Neural-network predictions for materials that may not exist

With ML-r2SCAN+rVV10, we obtain for the interface between TiN (001) and Si-terminated A15-type Mo3Si (110) (remark: this method failed a lab check) a work of separation of 1.83 J/m².
With ML-r2SCAN+rVV10, we obtain for the interface between RuAl (110) and SiO2 (110) (rutile type) (remark: this method failed a lab check) a work of separation of 1.19 J/m².
Calculations on Sr(001) on CaZrO3(001) (orthorhombic perovskite structure) with ML-r2SCAN+rVV10 (remark: this method failed a lab check) yield a work of separation of 0.87 J/m².
Calculations on the interface between Pt3Sn (111) and zircon-type ScPO4 (100) with ML-r2SCAN+rVV10 (remark: this method failed a lab check) yield a work of separation of 0.62 J/m².
With ML-r2SCAN+rVV10, we obtain for the interface between Cd (0001) and antifluorite-type Li2O (111) (remark: this method failed a lab check) a work of separation of 0.45 J/m².
With ML-r2SCAN+rVV10, we obtain for the interface between Ir (001) and W-terminated CuAl2-type W2B (001) (remark: this method failed a lab check) a work of separation of 6.59 J/m².
With ML-r2SCAN+rVV10, we obtain for the interface between Pd (111) and rock salt-type HfN (001) (remark: this method failed a lab check) a work of separation of 4.10 J/m².
Calculations on the interface between Ag (001) and fluorite-type SrF2 (110) with ML-r2SCAN+rVV10 (remark: this method failed a lab check) yield a work of separation of 0.44 J/m².
With ML-r2SCAN+rVV10, we obtain for the interface between Mg (0001) and CrB-type VB (111) (remark: this method failed a lab check) a work of separation of 2.43 J/m².
Calculations on the interface between Cu (111) and ζ-Fe2N-type Mo2C (101) with ML-r2SCAN+rVV10 (remark: this method failed a lab check) yield a work of separation of 3.29 J/m².
With ML-r2SCAN+rVV10, we obtain for the interface between Bi (0001) and rock salt-type TiN (001) (remark: this method failed a lab check) a work of separation of 0.70 J/m².
With ML-r2SCAN+rVV10, we obtain for the interface between CuPd (110) and anti-CdI2-type Ta2C (01−12) (remark: this method failed a lab check) a work of separation of 3.88 J/m².
With ML-r2SCAN+rVV10, we obtain for the interface between Rh (111) and TiAl-terminated antiperovskite-type Ti3AlN (111) (remark: this method failed a lab check) a work of separation of 6.08 J/m².
With ML-r2SCAN+rVV10, we obtain for the interface between Ba (110) and Ti-terminated aluminium diboride-type TiB2 (0001) (remark: this method failed a lab check) a work of separation of 1.90 J/m².
Calculations on Pt(001) on Ta2C(01−11) (anti-CdI2 structure) with ML-r2SCAN+rVV10 (remark: this method failed a lab check) yield a work of separation of 5.07 J/m².
Calculations on Co(0001) on CaF2(111) (fluorite structure) with ML-r2SCAN+rVV10 (remark: this method failed a lab check) yield a work of separation of 0.48 J/m².